Estimates, from a fitted model

For each compound: ML-estimated band gap [eV]; ML-estimated volume modulus [GPa]; ML-estimated shear modulus G [GPa]; ML-estimated modulus of elasticity [GPa]; ML-estimated static dielectric constant
Cs2ZrCl4Br2 | 4.0, 12.8, 7.6, 19.0, 8.0
RbBe2GaO3F2 (R32) | 7.1, 55, 39.7, 100, 6.3
CaTi0.2Ge0.8F6 | 6.3, 22.4, 19.3, 46.2, 5.2
Ca3InP3 (Pnma) | 1.6, 53, 33.1, 81, 16
Ni0.17Zn0.83O | 3.5, 155, 49.0, 130, 10
Mg0.37Zn0.63WO4 | 3.9, 158, 58, 154, 14
TaCu3Se0.79S3.21 | 2.7, 46.0, 24.9, 63, 6.4
Li1.8Na0.2CN2 | 4.9, 41.6, 18.6, 46.7, 6.0
SrCeBr5 | 3.7, 25.9, 12.2, 32.2, 9
CsSnCl2.83Br0.17 | 2.6, 20.0, 9.8, 25.4, 28
WOSe | 1.4, 79, 52, 128, 14
SnS3O8 (Ia-3) | 4.5, 15.0, 11.5, 27.4, 11
RbLu(SO4)2 | 7.8, 38.5, 21.8, 53, 7.1
Ca2.7Sr0.3BN3 | 2.6, 83, 30.1, 77, 15
RbSnCl2F | 3.8, 16.2, 8.8, 22.1, 13
HfPb2S4 | 1.2, 41.6, 22.7, 56, 73